{"compound": "1L GaSe contacted by TaC(100)", "method": "ML-r²SCAN+rVV10", "unrelaxed work of separation [J/m²]": 0.61}
{"compound": "monolayer SnS on Cd(0001)", "method": "ML-r²SCAN+rVV10", "unrelaxed work of separation [J/m²]": 0.52}
{"compound": "1L MoSSe (Se side down) contacted by Pb(111)", "method": "ML-r²SCAN+rVV10", "unrelaxed work of separation [J/m²]": 0.42}
{"compound": "1L PdS₂ contacted by Re(0001)", "method": "ML-r²SCAN+rVV10", "unrelaxed work of separation [J/m²]": 3.47}
{"compound": "1L MoSi₂N₄ contacted by Mo(111)", "method": "ML-r²SCAN+rVV10", "unrelaxed work of separation [J/m²]": 0.54}
{"compound": "1L phosphorene contacted by Al(110)", "method": "ML-r²SCAN+rVV10", "unrelaxed work of separation [J/m²]": 0.93}
{"compound": "1L GaSe contacted by Hf(10-10)", "method": "ML-r²SCAN+rVV10", "unrelaxed work of separation [J/m²]": 5.00}
{"compound": "1L PtS₂ contacted by As(01-12)", "method": "ML-r²SCAN+rVV10", "unrelaxed work of separation [J/m²]": 0.37}
{"compound": "1L MoSSe (S side down) contacted by Sb(0001)", "method": "ML-r²SCAN+rVV10", "unrelaxed work of separation [J/m²]": 0.26}
{"compound": "1L PbI₂ contacted by In(001)", "method": "ML-r²SCAN+rVV10", "unrelaxed work of separation [J/m²]": 0.24}
{"compound": "monolayer MoS2 on PdTe2", "method": "ML-r²SCAN+rVV10", "unrelaxed work of separation [J/m²]": 0.28}
{"compound": "1L PtTe₂ contacted by Au(100)", "method": "ML-r²SCAN+rVV10", "unrelaxed work of separation [J/m²]": 1.06}
{"compound": "1L PtSe₂ contacted by ZrN(100)", "method": "ML-r²SCAN+rVV10", "unrelaxed work of separation [J/m²]": 1.64}
{"compound": "1L GeS contacted by Re(0001)", "method": "ML-r²SCAN+rVV10", "unrelaxed work of separation [J/m²]": 2.74}
{"compound": "1L GeS contacted by Rh(100)", "method": "ML-r²SCAN+rVV10", "unrelaxed work of separation [J/m²]": 3.80}
{"compound": "1L SnSe₂ contacted by Ta(111)", "method": "ML-r²SCAN+rVV10", "unrelaxed work of separation [J/m²]": 7.43}
{"compound": "1L ZrS₃ contacted by Ir(111)", "method": "ML-r²SCAN+rVV10", "unrelaxed work of separation [J/m²]": 2.01}
{"compound": "monolayer PtS2 on Pt3Sn(111)", "method": "ML-r²SCAN+rVV10", "unrelaxed work of separation [J/m²]": 1.21}
{"compound": "monolayer MoSSe (Se side down) on Cd(0001)", "method": "ML-r²SCAN+rVV10", "unrelaxed work of separation [J/m²]": 0.46}
{"compound": "1L ZrS₃ contacted by Au(111)", "method": "ML-r²SCAN+rVV10", "unrelaxed work of separation [J/m²]": 0.53}
{"compound": "monolayer MoSi2N4 on Td-WTe2", "method": "ML-r²SCAN+rVV10", "unrelaxed work of separation [J/m²]": 0.26}
{"compound": "1L PtS₂ contacted by Al(100)", "method": "ML-r²SCAN+rVV10", "unrelaxed work of separation [J/m²]": 0.82}
{"compound": "monolayer InSe on Bi(01-12)", "method": "ML-r²SCAN+rVV10", "unrelaxed work of separation [J/m²]": 0.29}
{"compound": "1L ZrSe₂ contacted by Rh(110)", "method": "ML-r²SCAN+rVV10", "unrelaxed work of separation [J/m²]": 1.81}
{"compound": "1L GeS contacted by ZrC(100)", "method": "ML-r²SCAN+rVV10", "unrelaxed work of separation [J/m²]": 1.03}
{"compound": "1L PtSe₂ contacted by RhTe₂", "method": "ML-r²SCAN+rVV10", "unrelaxed work of separation [J/m²]": 0.38}
{"compound": "1L PbI₂ contacted by Ti(11-20)", "method": "ML-r²SCAN+rVV10", "unrelaxed work of separation [J/m²]": 3.18}
{"compound": "monolayer WSi2N4 on TaN(100)", "method": "ML-r²SCAN+rVV10", "unrelaxed work of separation [J/m²]": 0.76}
{"compound": "1L BiOI contacted by Ag(111)", "method": "ML-r²SCAN+rVV10", "unrelaxed work of separation [J/m²]": 0.47}
{"compound": "1L InSe contacted by Zn(0001)", "method": "ML-r²SCAN+rVV10", "unrelaxed work of separation [J/m²]": 0.35}
{"compound": "monolayer WSe2 on 1T-TaS2", "method": "ML-r²SCAN+rVV10", "unrelaxed work of separation [J/m²]": 0.33}